These calculated values have been blurred a little, so none is exact

With approximate HSE06 hybrid DFT, we obtain for the (B(Si)–Al(Si)) defect complex in sinoite (disilicon dinitride oxide) a binding energy (positive if they attract) (Fermi level at mid-gap) of -0.46 eV. Calculations on C on O's site next to La on Hf's site in HfO2 (Pca21) with approximate HSE06 hybrid DFT (remark: the host may rearrange around C_O–La_Hf(+5); C_O–La_Hf(+5) may not be converged; the host may rearrange around C_O(+6); C_O(+6) may not be converged; the host may rearrange around La_Hf(+2)) yield a binding energy (positive if they attract) (Fermi level at the host's own trapped hole's level) of 0.63 eV. With approximate HSE06 hybrid DFT, we obtain for the (Si(Zn)–Si(Zn)) defect complex in wurtzite zinc oxide (No. 186) (remark: Si_Zn–Si_Zn(+4) may not be converged; at or just beyond a band edge in HSE06) a transition level above valence band (+4/+2) of 2.61 eV. With approximate HSE06 hybrid DFT, we obtain for the (V(Be)–V(Be)) defect complex in bromellite (beryllium oxide) (remark: v_Be–v_Be(-3) may not be converged; v_Be–v_Be can rearrange into a lower defect) a transition level below conduction band (-2/-3) of 6.8 eV. With approximate HSE06 hybrid DFT, we obtain for Li(Ga) in wurtzite gallium nitride (No. 186) a transition level below conduction band (+1/0) of 3.48 eV. With approximate HSE06 hybrid DFT, we obtain for Cl on C's site next to Ga on Si's site in 4H-SiC (P63mc) a binding energy (positive if they attract) (Cl_C(0) + Ga_Si(-1) → Cl_C–Ga_Si(-1)) of 1.24 eV. With approximate HSE06 hybrid DFT, we obtain for O on P's site next to a vacancy of Ga in zinc-blende GaP (F-43m) (remark: v_Ga can rearrange into a lower defect) a binding energy (positive if they attract) (O_P(+1) + v_Ga(-2) → O_P–v_Ga(-1)) of 2.23 eV. Calculations on the (Fᵢ–Sc(Zr)) defect complex in monoclinic zirconia with approximate HSE06 hybrid DFT (remark: Sc_Zr–F_i(0) can rearrange into a lower defect; the host may rearrange around Sc_Zr–F_i(0); Sc_Zr–F_i can rearrange into a lower defect; the host may rearrange around F_i(0); F_i can rearrange into a lower defect) yield a binding energy (positive if they attract) (between neutral defects) of 1.07 eV. Calculations on the (Y(Ge)–Al(Ge)) defect complex in alpha-quartz germanium dioxide with approximate HSE06 hybrid DFT (remark: Al_Ge–Y_Ge can rearrange into a lower defect) yield a transition level above valence band (-1/-2) of 2.94 eV. With approximate HSE06 hybrid DFT, we obtain for the (Te(Si)–In(Si)) defect complex in diamond cubic silicon (No. 227) a transition level above valence band (+1/0) of 0.53 eV. With approximate r2SCAN meta-GGA, we obtain for Ga-vacancy-assisted migration of Ga-site Al in β-gallium oxide (q = -3) (remark: r2SCAN's barrier changed by -0.31 eV from the smaller supercell to the larger, so it may not be converged in the cell's size) a migration barrier (along [0 1 0]) of 1.95 eV. Calculations on C on N's site next to Si on Al's site in wurtzite AlN (P63mc) with approximate HSE06 hybrid DFT yield a binding energy (positive if they attract) (C_N(+1) + Si_Al(+1) → C_N–Si_Al(+2)) of -0.68 eV.